Estimates, from a fitted model

Table. ML-estimated formation enthalpy [eV/atom].
Cl₂F₂₀K₅Y₃ is -3.16
Rh₃Y is -0.52
Au₃Co is 0.10
N₃Ti₂ is -1.44
O₆SnTi₂ is -2.82
Be0.2Mg0.8O is -3.11
Na2CBr6 is -0.84
F₅RbSe is -2.18
Pr5As2O9Cl3 [Pbcm] is -2.99
NdMnSe₀.₂S₂.₇₈₅ is -1.66
Al₄Ni₃O₉ [P1̄, No. 2] is -2.64
HoS₃Yb is -2.28
Sn₀.₃₉Sb₀.₆₁Au is -0.11
C₆N₁₁Tb₃ is -0.65
Ge₃N₄Nd₂O₅Si is -1.91
C3BN2 is -0.06
In₂Sc is -0.50
FOPr is -4.16
MnSi2O6 is -2.66
CdZn₂ is -0.01
MgRh2Se4 [Fd-3m] is -0.70
O₃Rb₂Zn₂ is -1.64
Nd5Cr2B6 is -0.41
Nb₁₃Nd is 0.00